Estimates for ideal, clean interfaces

formula & method & remark & result \\
\hline
film of HgCdO$_{2}$(11$\bar{1}$) on MnF$_{2}$(110) & estimated r²SCAN+rVV10 & - & work per unit area to separate the interface into two free surfaces 0.74 J m-2 \\
film of ScRh$_{3}$(111) on LaSn$_{3}$(110) & estimated r²SCAN+rVV10 & - & work per unit area to separate the interface into two free surfaces 2.81 J m-2 \\
Nb(110) coating on rock salt-type BaO(110) & estimated r²SCAN+rVV10 & this method failed a lab check: a work of adhesion's change between two substrates & reversible work per unit area to separate the interface into two free surfaces 1.71 J m-2 \\
film of KCl(100) on KI(100) & estimated r²SCAN+rVV10 & - & work per unit area to separate the interface into two free surfaces 0.18 J m-2 \\
film of Cu$_{15}$Si$_{4}$(110) on HoRh(110) & estimated r²SCAN+rVV10 & - & work per unit area to separate the interface into two free surfaces 3.11 J m-2 \\
film of BaH$_{2}$(001) on HoN(100) & estimated r²SCAN+rVV10 & - & work per unit area to separate the interface into two free surfaces 0.76 J m-2 \\
film of VB$_{2}$(10$\bar{1}$1) on BiI$_{3}$(01$\bar{1}$2) & estimated r²SCAN+rVV10 & this method failed a lab check: work of separation & work per unit area to separate the interface into two free surfaces 0.72 J m-2 \\
film of TiO(20$\bar{1}$) on NbIr(110) & estimated r²SCAN+rVV10 & - & work per unit area to separate the interface into two free surfaces 3.52 J m-2 \\
film of Ga(111) on MnAs(10$\bar{1}$0) & estimated r²SCAN+rVV10 & - & work per unit area to separate the interface into two free surfaces 1.37 J m-2 \\
film of Ti$_{2}$GaC(0001) on Pd$_{3}$Sn(111) & estimated r²SCAN+rVV10 & - & work per unit area to separate the interface into two free surfaces 4.25 J m-2 \\
film of LaPd$_{3}$(111) on LaPb$_{3}$(111) & estimated r²SCAN+rVV10 & - & work per unit area to separate the interface into two free surfaces 1.82 J m-2 \\
film of Zr$_{3}$O(10$\bar{1}$1) on CuScO$_{2}$(11$\bar{2}$0) & estimated r²SCAN+rVV10 & this method failed a lab check: work of separation & work per unit area to separate the interface into two free surfaces 2.76 J m-2 \\
C2/c Ta6S(001) on Cmcm TiSi2(010) & estimated r²SCAN+rVV10 & - & work per unit area to separate the interface into two free surfaces 4.1 J m-2 \\
Fm-3m Ca(110) on I4/mmm TiH2(112) & estimated r²SCAN+rVV10 & - & work per unit area to separate the interface into two free surfaces 1.26 J m-2 \\
film of NbIr(100) on Sr$_{2}$NBr(10$\bar{1}$4) & estimated r²SCAN+rVV10 & this method failed a lab check: work of separation & work per unit area to separate the interface into two free surfaces 2.05 J m-2 \\
film of TaO$_{2}$(100) on HfH$_{2}$(101) & estimated r²SCAN+rVV10 & - & work per unit area to separate the interface into two free surfaces 1.6 J m-2 \\
film of Co$_{2}$FeAl(110) on SrAg$_{5}$(0001) & estimated r²SCAN+rVV10 & - & work per unit area to separate the interface into two free surfaces 2.53 J m-2 \\
Ir(001) coating on B-ended aluminium diboride-type ScB$_{2}$(11$\bar{2}$1) & estimated r²SCAN+rVV10 & this method has passed no lab check, and failed one on pairs that react & reversible work per unit area to separate the interface into two free surfaces 5.89 J m-2 \\
Al(001) on MoSi-ended Mo3Si(001) (A15 structure) & estimated r²SCAN+rVV10 & this method has passed no lab check, and failed one on pairs that react & reversible work per unit area to separate the interface into two free surfaces 2.96 J m-2 \\
film of ZrPtGe(001) on YSe(100) & estimated r²SCAN+rVV10 & - & work per unit area to separate the interface into two free surfaces 2.04 J m-2 \\
film of TmIn$_{3}$(110) on MgSe$_{2}$(110) & estimated r²SCAN+rVV10 & this method failed a lab check: work of separation & work per unit area to separate the interface into two free surfaces 1.97 J m-2 \\
film of Ag$_{2}$SiO$_{3}$(010) on AlTaO$_{4}$(010) & estimated r²SCAN+rVV10 & - & work per unit area to separate the interface into two free surfaces 1.36 J m-2 \\
film of HfRu(100) on MgTa$_{2}$O$_{6}$(100) & estimated r²SCAN+rVV10 & this method failed a lab check: work of separation & work per unit area to separate the interface into two free surfaces 2.44 J m-2 \\
film of Sr$_{2}$ZnN$_{2}$(001) on cubic CdSe(100) & estimated r²SCAN+rVV10 & - & work per unit area to separate the interface into two free surfaces 0.87 J m-2 \\
film of MoB$_{2}$(01$\bar{1}$2) on GeSe(100) & estimated r²SCAN+rVV10 & this method failed a lab check: work of separation & work per unit area to separate the interface into two free surfaces 1.57 J m-2 \\
W(110) on ZrSi(210) (FeB structure) & estimated r²SCAN+rVV10 & this method has passed no lab check, and failed one on pairs that react & reversible work per unit area to separate the interface into two free surfaces 4.05 J m-2 \\
film of HoS(100) on Zr$_{3}$Si(100) & estimated r²SCAN+rVV10 & - & work per unit area to separate the interface into two free surfaces 2.03 J m-2 \\
film of hexagonal Co(10$\bar{1}$1) on Ag$_{2}$F(01$\bar{1}$1) & estimated r²SCAN+rVV10 & - & work per unit area to separate the interface into two free surfaces 2 J m-2 \\
Pm-3n Mo3Ge(111) on Pbcn Mo2C(101) & estimated r²SCAN+rVV10 & - & work per unit area to separate the interface into two free surfaces 5.12 J m-2 \\
film of SrNb$_{4}$O$_{6}$(001) on RuS$_{2}$(100) & estimated r²SCAN+rVV10 & this method failed a lab check: work of separation & work per unit area to separate the interface into two free surfaces 1.51 J m-2 \\
film of NbP(103) on Rb$_{2}$Se$_{3}$(110) & estimated r²SCAN+rVV10 & this method failed a lab check: work of separation & work per unit area to separate the interface into two free surfaces 0.8 J m-2 \\
Fm-3m Ni(110) on P63/mmc Lu(10-11) & estimated r²SCAN+rVV10 & - & work per unit area to separate the interface into two free surfaces 4.65 J m-2 \\